Estimated by a model fitted to DFT

film of Im-3m V (110) on Fm-3m KF (100) by surrogate r2SCAN+rVV10 (remark: this method failed a lab check: work of separation) → interfacial work of separation 0.45 J/m2